Calculated results with some random noise added

Within approximate HSE06, Ga on As's site next to Te on As's site in zinc-blende GaAs is found to have an energy of the 0/-1 transition below the conduction band bottom of 1.17 eV. Within approximate HSE06, the first-neighbour pair formed by Ca substituting for Al and one B atom in place of a host Al atom in wurtzite AlN (P63mc) is found to have a ε(0/-1) measured down from the conduction band edge of 4.32 eV.